compound & symmetry & system & theory & remark & result \\
\hline
junction between LaSc$_{0.25}$Al$_{0.75}$O$_{3}$ and Pb$_{0.5}$Ba$_{0.5}$TiO$_{3}$ on KNb$_{0.5}$Sb$_{0.5}$O$_{3}$(001) & - & - & an ML model of a dielectric-dependent hybrid+SOC & this method failed a lab check & hole barrier from LaAl$_{0.75}$Sc$_{0.25}$O$_{3}$ into Ba$_{0.5}$Pb$_{0.5}$TiO$_{3}$ -0.82 eV \\
Bi3InS6 & P-1 & at 300 K & ML-r²SCAN & - & κ$_{lat}$ without phonon-isotope scattering 0.86 W/(m K) \\
Mn$_{2}$Fe$_{7}$Ni$_{3}$Pt$_{6}$Au$_{2}$ & R3m, #160 & - & ML-r²SCAN & - & bulk modulus B$_{0}$ 186 GPa \\
HfH2 on diamond(111) & - & - & ML-r²SCAN & - & interfacial energy per unit area (γ$_{int}$) 2.87 J/m² \\
amorphous SiO$_{2}$–HfO$_{2}$ dielectric stack incorporating a layer of C–In–O with cation fractions of 50% C and 50% In & - & - & ML-r²SCAN & a learned potential made the glass; this method failed a lab check; the HfO2 is largely crystalline & ΔV$_{th}$ -0.242 V \\
Na(110) on LaInO3(010) (orthorhombic perovskite structure) & - & - & ML-r2SCAN+rVV10 with HSE06 band edges & - & n-type SBH 1.27 eV \\
In0.4375Ga0.5625Sb/In0.375Al0.625Sb on In0.5Al0.5Sb(001) & - & - & ML-HSE06+SOC & this method failed a lab check & electron barrier from In$_{0.4375}$Ga$_{0.5625}$Sb into In$_{0.375}$Al$_{0.625}$Sb 0.73 eV \\
F$\bar{4}$3m GaAs(100)/P4$_{2}$/mnm MgH$_{2}$(110) heterojunction & - & - & ML-r2SCAN+rVV10 with HSE06 band edges & - & hole barrier from GaAs into MgH$_{2}$ 2.99 eV \\
Tm$_{3}$LaO$_{6}$ & Cmc2$_{1}$, #36 & neutral O monovacancy (V$_{\mathrm{O}}$), O-rich & ML-HSE & - & energy of formation 6.56 eV \\
AgCuCdSiSe4 & I-4 & - & ML-r2SCAN and r2SCAN+rVV10 & - & ε(0) 10.9 \\
P$\bar{6}$m2 NbN(10$\bar{1}$0)/I$\bar{4}$2d CdSiAs$_{2}$(101) & - & - & ML-r2SCAN+rVV10 with HSE06 band edges & this method failed a lab check & n-type SBH 1.13 eV \\
YAu/6H-SiC(000$\bar{1}$) Schottky junction & - & - & ML-r²SCAN & - & interfacial energy per unit area (γ$_{int}$) 1.49 J/m² \\
GaFe$_{3}$TiSe$_{8}$ & R3m, #160 & - & ML-HSE & - & estimated VBM–CBM gap 0.34 eV \\
amorphous Hf71Zn29 oxide & - & - & ML-r2SCAN+rVV10 & a learned potential made the glass & ΔE$_{form}$ -3.26 eV/atom \\
Mg$_{2}$Si$_{2}$AsP$_{3}$ & C2, #5 & - & ML-HSE & - & estimated VBM–CBM gap 1.93 eV \\
Fe$_{3}$VO$_{7}$ & Cmcm, #63 & (101) slab & ML-r²SCAN & - & valence band maximum below the vacuum level 6.64 eV \\
K$_{4}$BaSe$_{3}$ & P$\bar{1}$, #2 & - & ML-r²SCAN & - & E$_{form}$ -1.54 eV/atom \\
ordered Ga$_{0.8}$Al$_{0.2}$Sb & R3m, #160 & - & ML-G0W0 with spin-orbit coupling & - & estimated VBM–CBM gap 0.77 eV \\
Yb$_{3}$Si$_{5}$ & P$\bar{6}$2m, #189 & (20$\bar{2}$1) slab & ML-r²SCAN & - & r²SCAN adsorption energy of Cl -2.38 eV \\
amorphous As62Mg38 oxynitride with 34% N & - & - & ML-r²SCAN & a learned potential made the glass & energy of formation per atom -1.69 eV/atom \\
BaZnSnS$_{4}$ & Fdd2, #43 & Sn antisite on the Zn site (Sn$_{\mathrm{Zn}}$) & ML-HSE & further charges may be stable & (+1/0) charge transition level above the VBM 1.63 eV \\
BaSe$_{3}$ & P$\bar{4}$2$_{1}$m, #113 & Cl-for-Se substitution (Cl$_{\mathrm{Se}}$) & ML-r2SCAN+rVV10 with HSE06 band edges & further charges may be stable & (+1/0) charge transition level above the VBM 0.68 eV \\
NiSbO3 & P1 & - & ML-HSE06, on the structure from r2SCAN+U & - & ε$_{∞}$ 4.95 \\
Zr$_{5}$Ge$_{3}$/GaSb(001) Schottky junction & - & - & ML-r²SCAN & - & interfacial energy per unit area (γ$_{int}$) 0.43 J/m² \\
Sc$_{4}$AsPS$_{2}$ & I4/mmm, #139 & - & ML-GGA-PBEsol & - & E$_{form}$ -1.77 eV/atom \\
R$\bar{3}$m Cs$_{2}$O(0001)/P$\bar{4}$3m Cu$_{3}$NbS$_{4}$(100) heterojunction & - & - & ML-r2SCAN+rVV10 with HSE06 band edges & - & hole barrier from Cs$_{2}$O into Cu$_{3}$NbS$_{4}$ 1.67 eV \\
Mg$_{4}$PtGe & P4/mmm, #123 & (103) slab & ML-r²SCAN & - & E$_{vac}$ − E$_{F}$ 3.71 eV \\
Sr$_{2}$Ga$_{3}$Si$_{4}$ & Cm, #8 & - & ML-r²SCAN & - & E$_{form}$ -0.32 eV/atom \\
glassy aluminum zirconium barium oxide (Zr/(Al+Zr+Ba) = 0.36, Ba/(Al+Zr+Ba) = 0.09) & - & - & ML-r2SCAN with HSE06's shift & a learned potential made the glass; this method failed a lab check & estimated optical band gap (Tauc) 5.49 eV \\
amorphous SiO$_{2}$–HfO$_{2}$ dielectric stack incorporating a layer of Rb–Y–O with cation fractions of 75% Rb and 25% Y & - & - & ML-r²SCAN & a learned potential made the glass; this method failed a lab check; the HfO2 is largely crystalline & ΔV$_{th}$ -1.736 V \\
P4$_{2}$/mnm TiO$_{2}$(101)/P$\bar{4}$m2 Ga$_{2}$AsP(100) [zincblende (110)] heterojunction & - & - & ML-r2SCAN+rVV10 with HSE06 band edges & - & hole barrier from TiO$_{2}$ into Ga$_{2}$AsP -2.45 eV \\
film of Fm$\bar{3}$m K$_{2}$S(110) on P$\bar{4}$m2 AlInP$_{2}$(100) [zincblende (110)] & - & - & ML-r2SCAN+rVV10 & this method failed a lab check & separation work 0.92 J/m² \\